Surrogate-model predictions

monoclinic ZrO₂, vacancy–F complex (V(O)–Fᵢ)
functional: surrogate HSE06
E_bind for neutral defects (positive if bound): 3.83 eV

zincblende SiC, F–F complex (F(C)–Fᵢ)
functional: ML-estimated HSE06
E_bind for F(C)••• + Fᵢ′ ⇌ (F(C)–Fᵢ)•• (positive if bound): 4.52 eV